These calculated values have been blurred a little, so none is exact

Q: What does approximate hybrid DFT (HSE06) give for Sr_Hf-Sr_Hf in HfO2 in Pca21?
A: The pairing energy for (Sr_Hf-Sr_Hf)^2- from Sr_Hf^2- + Sr_Hf^0 (energy cost of separating the pair) is 1.17 eV.

Q: What does approximate hybrid DFT (HSE06) give for Zn_Ga-Ga_i in wurtzite GaN (remark: Zn_Ga–Ga_i(0) has rearranged away from the named sites)?
A: The pairing energy for (Zn_Ga-Ga_i)^0 from Zn_Ga^- + Ga_i^+ (energy cost of separating the pair) is 1.47 eV.

Task: estimate the approximate hybrid DFT (HSE06) result for Hf_Al-Zr_Al in wurtzite AlN.
Answer: pairing energy for (Hf_Al-Zr_Al)^+ from Hf_Al^+ + Zr_Al^0 (energy cost of separating the pair) 0.28 eV

Task: estimate the approximate hybrid DFT (HSE06) result for Al on Zr's site next to Ta on Hf's site in HfZrO4 in Pc (an ordered alloy).
Answer: pairing energy for neutral pair from neutral constituents (energy cost of separating the pair) 3.41 eV

Task: estimate the approximate hybrid DFT (HSE06) result for C on Si's site next to Ti on Si's site in β-Si3N4 in P63/m.
Answer: pairing energy for neutral pair from neutral constituents (energy cost of separating the pair) 0.6 eV

Task: estimate the approximate hybrid DFT (HSE06) result for C on B's site next to N on B's site in h-BN in P63/mmc.
Answer: pairing energy for (C_B-N_B)^0 from C_B^0 + N_B^0 (energy cost of separating the pair) 0.67 eV

Q: What does approximate hybrid DFT (HSE06) give for N_C-F_i in 4H-SiC?
A: The pairing energy for (N_C-F_i)^2+ from N_C^+ + F_i^+ (energy cost of separating the pair) is -0.25 eV.

Task: estimate the approximate hybrid DFT (HSE06) result for C_O-Cu_i in α-Al2O3 (remark: the host may rearrange around C_O–Cu_i(+3); a level of C_O–Cu_i may be missing).
Answer: pairing energy for (C_O-Cu_i)^3+ from C_O^2+ + Cu_i^+ (energy cost of separating the pair) 1.17 eV

Q: What does approximate hybrid DFT (HSE06) give for Li_Ga-N_O in beta-Ga2O3?
A: The pairing energy for neutral pair from neutral constituents (energy cost of separating the pair) is 1.83 eV.